A fitted model's guesses for known or invented materials (not first-principles results):

Calculations on amorphous Hf54Sr34Y12 oxynitride with 32% N with ML-r²SCAN+rVV10 (remark: a learned potential made the glass) yield an E-modulus of 97 GPa.
With ML-r²SCAN+rVV10, we obtain for Ba<sub>2</sub>SnP<sub>2</sub> in No. 36 (remark: without LO-TO splitting) a highest-frequency Γ mode without LO–TO splitting of 288 cm-1.
Calculations on the (011) surface plane of F<sub>3</sub>Ag in No. 62 with ML-DFT-PBEsol yield a surface energy of 0.29 J/m2.
Calculations on GdB6 on CdTe(110) with ML-DFT-r2SCAN yield an interfacial energy σ of 0.76 J/m2.